Approximate values: calculated results with some random noise added.

Approximate r²SCAN+rVV10 with HSE06 band edges | monolayer ZrSe<sub>2</sub> stacked on monolayer WTe<sub>2</sub> (remark: unreliable, as it has next to no gap) | CBM of ZrSe<sub>2</sub> relative to WTe<sub>2</sub> | about -0.92 eV
For monolayer MgI<sub>2</sub> stacked on monolayer MoSe<sub>2</sub>, we find the approximate r²SCAN+rVV10 with HSE06 band edges CBM of MgI<sub>2</sub> relative to MoSe<sub>2</sub> to be about 1.08 eV.
Approximate r²SCAN+rVV10 with HSE06 band edges CBM of LaOBr relative to HfSSe for LaOBr on HfSSe: about 2.57 eV.
What does approximate r²SCAN+rVV10 with HSE06 band edges give for the CBM of MoSeS relative to MoTe<sub>2</sub> of monolayer MoSeS stacked on monolayer MoTe<sub>2</sub>? -0.44 eV.
Note that the approximate r²SCAN+rVV10 with HSE06 band edges CBM of BiITe relative to PtSe<sub>2</sub> for BiITe on PtSe2 is about -0.45 eV.
Approximate r²SCAN+rVV10 with HSE06 band edges | monolayer MoSeS stacked on monolayer HfS<sub>2</sub> | CBM of MoSeS relative to HfS<sub>2</sub> | about 0.93 eV
The table lists the approximate r²SCAN+rVV10 with HSE06 band edges CBM of WSTe relative to HfSe<sub>2</sub> for monolayer WSTe stacked on monolayer HfSe<sub>2</sub> (remark: unreliable, as it has next to no gap) as 1.22 eV.
The predicted CBM of GaSe relative to PtSeTe for monolayer GaSe stacked on monolayer PtSeTe, using approximate r²SCAN+rVV10 with HSE06 band edges, is -0.09 eV.
Method: approximate r²SCAN+rVV10 with HSE06 band edges; property: CBM of GaGeTe relative to PbI<sub>2</sub>; structure: monolayer GaGeTe stacked on monolayer PbI<sub>2</sub>; value: 0.70 eV.
